Formula & Theory & Remark & Result \\
\hline
orthorhombic Zn$_2$SnO$_4$(001) [spinel (100)] covered by tetragonal AlInAs$_2$(001) [zincblende (100)] & ML-r2SCAN+rVV10 with HSE06 band edges & - & hole barrier from AlInAs$_2$ into Zn$_2$SnO$_4$ 2.2 eV \\
K₂PtCl₄ (001)/InGaAs₂ (100) [zincblende (110)] & ML-r2SCAN+rVV10 with HSE06 band edges & - & hole barrier from K$_2$PtCl$_4$ into InGaAs$_2$ -0.6 eV \\
hexagonal ZnS(10-10) [4H polytype] covered by ErCuO$_2$(01-12) [R-3m] & ML-r2SCAN+rVV10 with HSE06 band edges & 4f levels left out & hole barrier from ErCuO$_2$ into ZnS 0.2 eV \\
rhombohedral Bi$_2$Te$_3$(0001) covered by cubic TiPtSn(110) & ML-r2SCAN+rVV10 with HSE06 band edges & - & hole barrier from TiPtSn into Bi$_2$Te$_3$ 0.5 eV \\
orthorhombic Ca$_2$SiO$_4$(110) covered by orthorhombic Ag$_2$SO$_4$(001) & ML-r2SCAN+rVV10 with HSE06 band edges & - & hole barrier from Ag$_2$SO$_4$ into Ca$_2$SiO$_4$ 0.6 eV \\
cubic BAs(110) covered by cubic SrSe(100) & ML-r2SCAN+rVV10 with HSE06 band edges & - & hole barrier from SrSe into BAs -0.3 eV \\
cubic SiGe(110) covered by orthorhombic CrSBr(001) & ML-r2SCAN+rVV10 with HSE06 band edges & - & hole barrier from CrSBr into SiGe -1.4 eV \\
cubic ScPdSb(110) covered by cubic MgS(100) & ML-r2SCAN+rVV10 with HSE06 band edges & - & hole barrier from MgS into ScPdSb -2.8 eV \\
P-3m1 PtS2(0001) on P-3m1 MgCl2(0001) & ML-r2SCAN+rVV10 with HSE06 band edges & - & hole barrier from PtS$_2$ into MgCl$_2$ 3.2 eV \\
hexagonal CdSe(10-10) covered by cubic CdTe(110) & ML-r2SCAN+rVV10 with HSE06 band edges & - & hole barrier from CdTe into CdSe 0.6 eV \\
P-3m1 SnS2(0001) on I-42d SiO2(100) & ML-r2SCAN+rVV10 with HSE06 band edges & - & hole barrier from SnS$_2$ into SiO$_2$ 2.8 eV \\
tetragonal CaO$_2$(001) covered by tetragonal PbTiO$_3$(100) & ML-r2SCAN+rVV10 with HSE06 band edges & - & hole barrier from PbTiO$_3$ into CaO$_2$ 0.7 eV \\
R-3m Bi2Te3(0001) on P-43n Ag3PO4(110) & ML-r2SCAN+rVV10 with HSE06 band edges & - & hole barrier from Bi$_2$Te$_3$ into Ag$_3$PO$_4$ 0.2 eV \\
orthorhombic Sr$_3$As$_4$(010) covered by orthorhombic Ba$_2$ZnBi$_2$(010), coincidence cell 2 & ML-r2SCAN+rVV10 with HSE06 band edges & - & hole barrier from Ba$_2$ZnBi$_2$ into Sr$_3$As$_4$ 0.9 eV \\
RuPd$_2$(010) [Fddd] covered by ε-ZnO$_2$H$_2$(010) & ML-r2SCAN+rVV10 with HSE06 band edges & - & hole barrier from ZnO$_2$H$_2$ into RuPd$_2$ -2.2 eV \\
cubic InP(110) covered by hexagonal K$_3$Sb(10-11) & ML-r2SCAN+rVV10 with HSE06 band edges & - & hole barrier from K$_3$Sb into InP 0.9 eV \\
rutile-type CoF$_2$(100) covered by orthorhombic Na$_2$S$_5$(110) & ML-r2SCAN+rVV10 with HSE06 band edges & - & hole barrier from Na$_2$S$_5$ into CoF$_2$ 1.5 eV \\
P-3m1 HfS2(0001) on Cmc21 ZrGeTe4(010) & ML-r2SCAN+rVV10 with HSE06 band edges & - & hole barrier from HfS$_2$ into ZrGeTe$_4$ -1.6 eV \\
I-42d AgInS2(110) on Pm-3m BaSnO3(100), fit 3 & ML-r2SCAN+rVV10 with HSE06 band edges & - & hole barrier from AgInS$_2$ into BaSnO$_3$ 1.9 eV \\
cubic CaF$_2$(110) covered by C-type Dy$_2$O$_3$(110) & ML-r2SCAN+rVV10 with HSE06 band edges & 4f levels left out & hole barrier from Dy$_2$O$_3$ into CaF$_2$ 2.9 eV \\
orthorhombic Y$_3$TaO$_7$(110) covered by tetragonal NdOBr(001), coincidence cell 2 & ML-r2SCAN+rVV10 with HSE06 band edges & 4f levels left out & hole barrier from NdOBr into Y$_3$TaO$_7$ -0.4 eV \\
hexagonal BN(0001) covered by tetragonal PdS(101) & ML-r2SCAN+rVV10 with HSE06 band edges & - & hole barrier from PdS into BN 0.8 eV \\
tetragonal BaHfN$_2$(001) covered by orthorhombic FeSe$_2$(101) & ML-r2SCAN+rVV10 with HSE06 band edges & - & hole barrier from FeSe$_2$ into BaHfN$_2$ -0.5 eV \\
tetragonal CuGaS$_2$(101) covered by hexagonal AgCoO$_2$(10-10) & ML-r2SCAN+rVV10 with HSE06 band edges & - & hole barrier from AgCoO$_2$ into CuGaS$_2$ -0.9 eV \\